# Properties predicted by machine learning (not calculations)

compound	method	interface energy [J/m²]
PdSi on top of H-terminated diamond(100)	ML-DFT (r2SCAN)	1.4
TiNi3 on BP(110)	ML-DFT (r2SCAN)	1.6
WC on top of diamond(100)	ML-DFT (r2SCAN)	5.1
Sb on Ga2AsP(110)	ML-DFT (r2SCAN)	0.6